Rough figures, taken from calculations and perturbed at random.

As for Al substituting for Si in atomic layer 1 of the interface between amorphous Ti<sub>0.50</sub>Si<sub>0.50</sub> and Si (site 2, coordinated by 2 Ti and 2 Si, sample 10), the shift of the electron barrier with approximate HSE06+SOC comes out at 0.12 eV.
Note on the P-doped a-Ti<sub>0.50</sub>(Si,Ge)0.50/Si<sub>0.5</sub>Ge<sub>0.5</sub> contact stack (sample 10, dopant substituted for Ge at site 11 of the amorphous film, local environment of 6 Ti and 2 Si): shift of the electron barrier with approximate r2SCAN (VASP, relaxed, force limit: 0.1, k points: 4) is about 0.07 eV.
With approximate HSE06+SOC, the shift of the electron barrier for a-Ni<sub>0.50</sub>Si<sub>0.50</sub>/Si interface model 4 with Sn_Si in plane 4 (site 3, 4 Si in the first shell) is -0.1 eV.
Our approximate HSE06+SOC estimate of the shift of the electron barrier for the phosphorus dopant replacing silicon at film site 10, next to 4 Ti and 4 Si atoms, in sample 6 of an amorphous Ti<sub>0.50</sub>Si<sub>0.50</sub> contact to silicon is about 0.1 eV.
Turning to Sb substituting for Si in atomic layer 2 of the interface between amorphous Ti<sub>0.50</sub>Si<sub>0.50</sub> and Si (site 4, coordinated by 3 Ti and 2 Si, sample 11), the approximate r2SCAN (VASP, relaxed) shift of the electron barrier amounts to -0.21 eV.
Note that the approximate r2SCAN (VASP, relaxed, force limit: 0.01) shift of the electron barrier for the arsenic dopant replacing silicon at film site 8, next to 7 Ti and 1 Si atoms, in sample 1 of an amorphous Ti<sub>0.50</sub>Si<sub>0.50</sub> contact to silicon is -0.1 eV.
Entry for the C-doped a-Ti<sub>0.33</sub>(Si,Ge)0.67/Si<sub>0.5</sub>Ge<sub>0.5</sub> contact stack (sample 2, dopant substituted for Ge at site 9 of the amorphous film, local environment of 7 Ti and 1 Si): approximate r2SCAN (VASP, relaxed) shift of the electron barrier = about -0.13 eV.
Modelling Sb substituting for Si in atomic layer 1 of the interface between amorphous Ti<sub>0.50</sub>Si<sub>0.50</sub> and Si (site 1, coordinated by 3 Ti and 3 Si, sample 11) with approximate r2SCAN (Ansatz, unrelaxed, k points: 4, spin orbit: False), one finds that the shift of the electron barrier is 0.0 eV.
We consider a-Mo<sub>0.33</sub>Si<sub>0.67</sub>/Si interface model 2 with In_Si in plane 2 (site 4, 4 Si in the first shell), for which the approximate HSE06 (VASP, unrelaxed) shift of the electron barrier is about 0.10 eV.
We consider Ga for Si in plane 2 (site 3, with 4 Si as neighbours) at a contact of amorphous Ti0.50Si0.50 on Si, sample 22, for which the approximate r2SCAN (VASP, relaxed) shift of the electron barrier is 0.3 eV.
In this work, the shift of the electron barrier for the arsenic dopant replacing silicon at film site 1, next to 4 Ti and 1 Si atoms, in sample 1 of an amorphous Ti<sub>0.50</sub>Si<sub>0.50</sub> contact to silicon at the approximate HSE06+SOC level is about -0.1 eV.
For a system consisting of a-Ti<sub>0.50</sub>Si<sub>0.50</sub>/Si interface model 14 with As_Si in plane 3 (site 1, 4 Si in the first shell), the approximate HSE06+SOC shift of the electron barrier is about -0.20 eV.
Approximate r2SCAN (VASP, unrelaxed, k points: 2) shift of the electron barrier for P for Si in plane 2 (site 2, with 1 Ti and 4 Si as neighbours) at a contact of amorphous Ti0.50Si0.50 on Si, sample 26: 0.0 eV.
With the approximate HSE06+SOC functional, the shift of the electron barrier for Sb for Ge in plane 2 (site 7, with 1 Ti, 2 Ge and 1 Si as neighbours) at a contact of amorphous Ti0.50(Si,Ge)0.50 on Si0.5Ge0.5, wide sample 9 works out to -0.29 eV.
With approximate r2SCAN (VASP, relaxed), the shift of the electron barrier for Ga replacing Si in atomic layer 1 of the interface between amorphous Ti<sub>0.50</sub>(Si,Ge)0.50 and Si<sub>0.5</sub>Ge<sub>0.5</sub> (site 1, coordinated to 3 Ge and 1 Si, wide sample 10) is 0.09 eV.
According to approximate r2SCAN (VASP, relaxed), the shift of the electron barrier for the gallium dopant replacing silicon at film site 14, next to 6 Ti and 2 Si atoms, in sample 4 of an amorphous Ti<sub>0.33</sub>Si<sub>0.67</sub> contact to silicon equals about -0.19 eV.
Method: approximate r2SCAN (VASP, relaxed, spin orbit: False); property: shift of the electron barrier; structure: the Si<sub>0.5</sub>Ge<sub>0.5</sub>/amorphous Ni<sub>0.50</sub>(Si,Ge)0.50 interface (sample 3) with In in place of Si at site 2 of layer 4 (neighboring atoms: 2 Ge and 2 Si); value: about 0.3 eV.
Approximate r2SCAN (VASP, relaxed) | sulfur in place of silicon on the film side of the interface between amorphous Ti<sub>0.50</sub>(Si,Ge)0.50 and the underlying Si<sub>0.5</sub>Ge<sub>0.5</sub> (site 2, surrounded by 5 Ti and 2 Si, sample 4) | shift of the electron barrier | 0.04 eV
